Estimates from a network trained on simulations for possibly hypothetical materials (not simulated directly):

CoSbNbO6 [P42nm, #102] was studied in ML-r2SCAN+U, where its m_h* equals 11 m_0.
CuGa2Ge [Cmcm, #63] was studied in ML-DFT (r2SCAN), where its Drude plasma energy ħΩ_p equals 6.7 eV.
Within ML-DFT (r2SCAN), Mg3Cr2Cu2Pd8 [P63/mcm, #193] is found to have a predicted energy gap of 0.0 eV.
Within an ML model of a dielectric-dependent hybrid + spin-orbit coupling, BaTiO3/YScO3 on SrTiO3(001) (remark: this method failed a lab check) is found to have a valence band offset E_v(BaTiO3) − E_v(YScO3) of 0.3 eV.